A machine-learned model estimated all of the following values to approximate the stated functional; they are not calculations or measurements. Some random noise has been added.

The short answer is that the ML-predicted r2SCAN dopant segregation energy for one Al atom in an interstitial position at the interface that Si(110) forms with V3Si (A15) (remark: an idealized interface) is -2.2 eV.
In the case of W at an interstitial site at the interface of Yb on SiGe(001) (remark: an idealized interface), the segregation energy (final minus initial energy as the dopant leaves the semiconductor interior for the best interface site) from ML-predicted r2SCAN is -2.15 eV.
When the Fe_i defect at the Si(110) face beneath a layer of VSi2 (remark: an idealized interface) is treated with ML-predicted r2SCAN, the segregation energy per atom (most stable interface position minus a position inside the semiconductor) is about -2.5 eV.
The ML-predicted r2SCAN result for the segregation energy of an extra Sc atom between lattice sites where HfGe meets Si(001) (remark: an idealized interface) is -3.5 eV.
Entry for the Zr interstitial in the interfacial region of Zr2Rh/Ge(111) (remark: an idealized interface): ML-predicted r2SCAN segregation energy (best interface site versus semiconductor bulk, negative values favour pile-up) = -3.64 eV.
The ML-predicted r2SCAN number for the interfacial segregation energy of an interface between Er5Si3 and Ge(001) containing substitutional Si on the Ge site (remark: an idealized interface) is -0.01 eV.
The segregation energy (negative when the best interface site is more stable than a site inside the semiconductor) for the PtZn/Si(001) interface with Al occupying one Si site (remark: an idealized interface), according to ML-predicted r2SCAN, is -2.0 eV.
For the In_Si substitutional defect at the interface that SiGe(110) forms with Nb3Ge (remark: an idealized interface), ML-predicted r2SCAN gives the energy of segregation (dopant at the optimal interface site minus dopant in the semiconductor) as about -0.9 eV.
The table lists the ML-predicted r2SCAN bulk-to-interface segregation energy for Mg occupying one Si site at the junction of ZrNi2Ga and SiGe(001) (remark: an idealized interface) as -1.90 eV.
Evaluating the segregation energy (negative when the best interface site is more stable than a site inside the semiconductor) for the VGe2/Si(111) interface with a substitutional P atom (remark: an idealized interface) with ML-predicted r2SCAN gives -1.0 eV.
For reference, the ML-predicted r2SCAN segregation energy (negative when the best interface site is more stable than a site inside the semiconductor) for the Rh2Ge/Si(001) interface with one P atom in place of a host Si atom (remark: an idealized interface) is -1.35 eV.
Based on ML-predicted r2SCAN, the minimum segregation energy (interface minus semiconductor interior, at the most favourable site) for one Co atom in an interstitial position in the interfacial region of YB2/Si(001) (remark: an idealized interface) is estimated at -1.94 eV.
